Crystal  Symmetry  Case  Method  Remark  Result
Fe5Pt2  R-3m  -  ML-r2SCAN  -  B0 194 GPa
TiN(001) in contact with LiTaO₃(112̄0) (lithium niobate structure)  -  -  ML-r2SCAN+rVV10 with HSE06 band edges  -  n-type Schottky barrier 0.94 eV
SrMn₂O₄(O₂)₂  Fddd, orthorhombic  -  ML-r2SCAN  -  effective mass of electrons 3.3 m₀
NH₄TeVO₄·H₂O  Pc, monoclinic  -  ML-r2SCAN+U+rVV10  -  G-modulus 17.5 GPa
gold in titanium at 650 K  -  -  ML-r2SCAN  -  ΔG_seg at grain boundaries -0.34 eV
Sc(0001) on TiO2(110) (rutile structure)  -  -  ML-r2SCAN+rVV10  this method failed a lab check  work of separation 3.88 J m⁻²
B₂O₂S  P6₃/mcm, hexagonal  -  ML-r2SCAN  -  effective mass of electrons 0.79 m₀
ordered Ba₀.₅Sr₀.₅Si₂O₂N₂  P1, triclinic  -  ML-r2SCAN  -  electronic dielectric permittivity εel (r2SCAN meta-GGA) 3.39
MnCrCo₆  Cmc2₁, orthorhombic  -  ML-r2SCAN  -  B0 169 GPa
KS₃  I4/mcm, tetragonal  -  ML-r2SCAN+U  -  G-modulus 8.0 GPa
La₂O₂(SO₄)  C2/c, monoclinic  zirconium at the lanthanum position (Zr_La), at the allowed chemical potentials that minimize its formation energy  ML-r2SCAN with HSE06 band edges  further charges may be stable  formation energy for EF in the middle of the band gap 1.04 eV
P6₃/mmc MoSe₂(0001) with a P4₂/mnm MgF₂(110) overlayer  -  -  ML-r2SCAN+rVV10  this method failed a lab check  work of separation 0.24 J m⁻²
Sr2Al2O5  Ima2  Si on Al's site  ML-r2SCAN with HSE06 band edges  further charges may be stable  (+1/0) charge transition level above the VBM 4.15 eV
TaMn2ZnP  P4/mmm  -  ML-r2SCAN  -  E_f -0.22 eV atom⁻¹
Sr2Ge  P3121  (10-10) surface  ML-r2SCAN  -  surface energy γ 0.64 J m⁻²
ML WSSe (Se side down)/Ru(0001)  -  -  ML-r2SCAN+rVV10 with HSE06 band edges  this method failed a lab check  n-type Schottky barrier 0.98 eV
B in Ni at 550 K  -  -  ML-r2SCAN  -  ΔG_seg at grain boundaries -1.63 eV
a-Ge₃₀Sb₂₂Te₂₈Se₂₀  -  -  ML-r2SCAN  a learned potential made the glass  static relative permittivity εr 32.4
Al₃Sc(111) in contact with W₂C(111) (ζ-Fe2N structure)  -  -  ML-r2SCAN+rVV10  this method failed a lab check  work of separation 3.12 J m⁻²
BaClF  P4/nmm, tetragonal  missing fluorine atom (v_F)  ML-HSE06  further charges may be stable  acceptor ionization energy (0/-1) 6.74 eV
Rh(001) on LaAlO3(10−10) (rhombohedral perovskite structure)  -  -  ML-r2SCAN+rVV10 with HSE06 band edges  -  n-type Schottky barrier 2.40 eV
amorphous Al₀.₈Y₀.₂O₁.₅/ML MoS₂ gate stack  -  -  ML-r2SCAN with hybrid band edges  a learned potential made the glass; this method failed a lab check  CBO (Al₀.₈Y₀.₂O₁.₅ relative to MoS₂) 2.58 eV
R3m InGaZnO₄(112̄0) covered by Fm3̄m Ir(110)  -  -  ML-r2SCAN+rVV10 with HSE06 band edges  this method failed a lab check  n-type Schottky barrier 0.36 eV
(101̄0) Sc₂O₂Se surface  P6₃/mmc, hexagonal  from the bulk band edges  ML-r2SCAN  -  VBM depth below vacuum 5.36 eV